{"formula": "amorphous Al80B20", "xc": "ML-r2SCAN", "remark": "a learned potential made the glass; the modulus is about 15% above a fully relaxed glass's", "E-modulus [GPa]": 96}
{"formula": "melt-quenched amorphous B56N44 (ρ = 2.151 g/cm³)", "xc": "ML-r2SCAN+rVV10", "remark": "a learned potential made the glass", "E-modulus [GPa]": 194}
{"formula": "melt-quenched amorphous Si0.92Al0.08O1.653N0.204", "xc": "ML-r2SCAN+rVV10", "remark": "a learned potential made the glass", "E-modulus [GPa]": 87}
{"formula": "melt-quenched amorphous Ge0.75Si0.21Zr0.04O0.878N0.748", "xc": "ML-r2SCAN+rVV10", "remark": "a learned potential made the glass", "E-modulus [GPa]": 107}
{"formula": "melt-quenched amorphous (SiO2)0.61(SrO)0.31(GeO2)0.08", "xc": "ML-r2SCAN+rVV10", "remark": "a learned potential made the glass", "E-modulus [GPa]": 62}
{"formula": "melt-quenched amorphous (ZnO)0.85(MgO)0.15", "xc": "ML-r2SCAN+rVV10", "remark": "a learned potential made the glass", "E-modulus [GPa]": 91}
{"formula": "melt-quenched amorphous Ge14Si53Se33", "xc": "ML-r2SCAN+rVV10", "remark": "a learned potential made the glass", "E-modulus [GPa]": 57}
{"formula": "a-Hf54Bi20Sb26", "xc": "ML-r2SCAN+rVV10", "remark": "a learned potential made the glass", "E-modulus [GPa]": 73}